Surrogate-model predictions

formula & symmetry & case & theory & remark & (-/0) defect level above the top of the valence band [eV] \\
\hline
Hf3O3N2 & Cm & Nd on Hf's site & ML-hybrid DFT (HSE06) & further charges may be stable; 4f levels left out & 0.36 \\
stannite-type Cu₂MgSnS₄ & - & N-for-S substitution & ML-r2SCAN with HSE06 band edges & further charges may be stable & 0.60 \\
SrSn3Se4 & C2 & Li on Sr's site & ML-r2SCAN+rVV10 with HSE06 band edges & further charges may be stable & 0.00 \\
PtPTe & Pbcn & N on Te's site & ML-r2SCAN with HSE06 band edges & further charges may be stable & 0.36 \\
Ca2ZnSb2 & Ibam & Zn vacancy & ML-hybrid DFT (HSE06) & further charges may be stable & 0.00 \\
Rb₂SBr₆ & P4/mnc, tetragonal & Br self-interstitial & ML-r2SCAN+rVV10 with HSE06 band edges & further charges may be stable & 1.66 \\
Ga₁₅CrSi₁₆O₄₈ & Cm, monoclinic & O-on-Cr antisite & ML-DD-RSH-CAM & further charges may be stable & 2.83 \\
RbCoTiS3 & P21/m & Tb on Ti's site & ML-DD-RSH-CAM & further charges may be stable; 4f levels left out & 0.55 \\